Wherever a method is named below, the value is a machine-learned estimate of what it would give, not a calculation or measurement. Some random noise has been added.

System: Bi(0001)/C49-type TiSi2(010) with F at an areal density of 10.6 nm^-2 between film and substrate (remark: this method has passed no lab check, and failed one on pairs that react); functional: surrogate r2SCAN+rVV10; impurity-modified work of separation: 0.40 J/m2.
When the In(101)-on-rock salt-type HfN(001) interface carrying a sheet density of 1.2e15 B atoms per cm² (remark: not checked against measurements) is treated with surrogate r2SCAN, the relaxed interfacial work of separation is 1.7 J/m2.
Property: pair binding strength (energy by which the neutral pair lies below its separate neutral constituents); system: the B interstitial paired with substitutional Zr on the C site at nearest-neighbour distance in diamond; surrogate HSE06 value: 2.22 eV.
Surrogate HSE06 | a defect pair in silicon with an extra Al atom between lattice sites next to one Mo atom in place of a host Si atom | pair binding strength (energy by which the neutral pair lies below its separate neutral constituents) | about 2.71 eV
Turning to one W atom adsorbed on the sheet next to Na substituting for Mo in monolayer MoSe2 (remark: all defects neutral), the surrogate HSE06 pairwise binding energy amounts to 5.8 eV.
If surrogate HSE06 is used for a vacancy with one S on neighbouring lattice sites in Si with an interstitial Ag atom attached, the resulting trap binding energy (last interstitial only, all species neutral, positive if trapped) is about 4.2 eV.
